| Formula | Space group | Case | Method | Remark | (1+/0) level relative to the valence band maximum [eV] |
|---|---|---|---|---|---|
| NP | F-43m | interstitial Li | ML-r²SCAN with HSE06 band edges | further charges may be stable | 2.90 |
| AlCeRbS₄ | P2₁/m, #11 | Y atom occupying a Ce lattice site (Y(Ce)) | ML-r²SCAN with HSE06 band edges | further charges may be stable | 0.39 |